All results below come from a machine-learned surrogate that estimates what the named method would give; none is a calculation or measurement. Some random noise has been added.

The short answer is that the surrogate r2SCAN interface segregation energy (lowest-energy interface site minus semiconductor bulk site) for the PtSi (MnP type)/Ge(111) interface with a single Al atom replacing Ge (remark: an idealized interface) is -1.2 eV.
Note that the surrogate r2SCAN best-site segregation energy for the Be-on-Si substitution at the junction of IrSi and SiGe(001) (remark: an idealized interface) is about -1.3 eV.
Our surrogate r2SCAN estimate of the bulk-to-interface segregation energy for one S atom in place of a host Ge atom where TaPd3 meets Ge(111) (remark: an idealized interface) is about -2.2 eV.
For the Fe interstitial where HfN (rock salt) meets SiGe(110) (remark: an idealized interface), surrogate r2SCAN gives the interface segregation energy as about -2.31 eV.
Based on surrogate r2SCAN, the dopant segregation energy for a substitutional S atom at the plane of contact between Zr5Si3 (Mn5Si3 type) and Si(111) (remark: an idealized interface) is estimated at -3.1 eV.
If surrogate r2SCAN is used for Bi on a host lattice site at the interface of Si(001) with an overlayer of amorphous La2O3 (remark: an idealized interface; a learned potential made the glass), the resulting best-site segregation energy (interface minus semiconductor interior) is about 0.4 eV.
The short answer is that the surrogate r2SCAN segregation energy (dopant energy at the best interface site minus that inside the semiconductor) for Sb on a host lattice site at the interface between amorphous Ga0.7La0.3O1.5 and Si(001) (remark: an idealized interface; a learned potential made the glass) is 0.15 eV.
In the surrogate r2SCAN description of Al occupying one Si site sitting between the NiSi2 film and the Si(110) surface (remark: an idealized interface), the solute segregation energy (energy with the dopant at its preferred interface site less that with it in the semiconductor) is -1.70 eV.
